Machine-learning estimates, not calculations

At the ML-r2SCAN+rVV10 level, IrO2(110) [P4_2/mnm] with a TiAl(110) [P4/mmm] overlayer shows an ideal work of separation of 4.63 J/m2.
According to ML-r2SCAN+rVV10, Pbam Ca2SnO4(010) on F-43m VFeSb(110) has an ideal work of separation of 2.36 J/m2.
According to ML-r2SCAN+rVV10, CuI(10-10) [P6_3mc] with a SrF2(111) [Fm-3m] overlayer has an ideal work of separation of 0.32 J/m2.
According to ML-r2SCAN+rVV10, BiFeO3(11-20) [R3c] with a Mo(110) [Im-3m] overlayer (remark: this method failed a lab check: work of separation) has an ideal work of separation of 3.17 J/m2.
At the ML-r2SCAN+rVV10 level, Sr2GeSe4(010) [Ama2] with a FeRh(110) [Pm-3m] overlayer (remark: this method failed a lab check: work of separation) shows an ideal work of separation of 1.38 J/m2.
At the ML-r2SCAN+rVV10 level, Bi2O2Te(112) [I4/mmm] with a Sr(10-10) [P6_3/mmc] overlayer (remark: this method failed a lab check: work of separation) shows an ideal work of separation of 2.04 J/m2.
According to ML-r2SCAN+rVV10, Gd2BiO2(001) [I4/mmm] with a PrMg2(100) [Fd-3m] overlayer has an ideal work of separation of 2.4 J/m2.
At the ML-r2SCAN+rVV10 level, CoSn(0001) [P6/mmm] with a FePd(101) [P4/mmm] overlayer shows an ideal work of separation of 3.94 J/m2.
According to ML-r2SCAN+rVV10, MgTa2O6(100) [P4_2/mnm] with a Rb2O(100) [Fm-3m] overlayer has an ideal work of separation of 0.57 J/m2.
According to ML-r2SCAN+rVV10, VFeSb(100) [F-43m] with a SnF4(001) [I4/mmm] overlayer has an ideal work of separation of 1.9 J/m2.
At the ML-r2SCAN+rVV10 level, P63/mmc Zr(10-10) on C2221 Y3TaO7(110) (remark: this method failed a lab check: work of separation) shows an ideal work of separation of 2.3 J/m2.
At the ML-r2SCAN+rVV10 level, P6/mmm LaGa2(0001) on P-3m1 Hf2N2S(0001) (remark: this method failed a lab check: work of separation) shows an ideal work of separation of 1.98 J/m2.